Formula & Space group & Functional & Predicted minimum direct energy gap [eV] \\
\hline
C12K12RuN2O6 & Cc & ML-r2SCAN+rVV10 & 2.09 \\
YMgGaTe2S2 & P-1 & ML-HSE & 1.90 \\
CaLa2CrO6 & P-1 & ML-HSE & 2.63 \\
Li4CoSiO6 & C2 & ML-HSE & 3.01 \\
Ba8As5Cl & I-4 & ML-r2SCAN+rVV10 & 1.36 \\
Sr2SiS4 & Ama2 & ML-HSE & 4.32 \\
Ge2O3F2 & P-1 & ML-HSE & 3.72 \\
C4H10CdN2O5 & P-1 & ML-HSE & 6.16 \\
LiHfMnF9 & P-1 & ML-r2SCAN+U+rVV10 & 3.22 \\
AgIn5S8 & C2 & ML-HSE & 1.52 \\
Al3Si2Ge2Sb3 & P1 & ML-r2SCAN+rVV10 & 1.13 \\
TlCrO3 & P21/m & ML-HSE & 2.19 \\